Estimates for ideal, clean interfaces

[surrogate r2SCAN+rVV10] F-43m BeSe(110) on a Pna2_1 CdP2(110) substrate: ideal work of separation = 0.52 J m-2
[surrogate r2SCAN+rVV10] Fm-3m YP(100) on P42/mnm CoGa3(100): ideal work of separation = 1.31 J m-2